ML-r²SCAN gives the Al₃Cr/a-HfSiO₄ interface (remark: a learned potential made the glass) an unrelaxed W_sep of 1.01 J/m2.